Neural-network predictions for real and hypothetical materials

We ran ML-DFT-r2SCAN on cubic B3Ba6Zr5 (#229) and found that its second-order elastic constant C12 is 16 GPa. When orthorhombic Al2GeHgSe6 (#43) is calculated with ML-r2SCAN+rVV10, the mean atomic volume is 26.6 A^3/atom.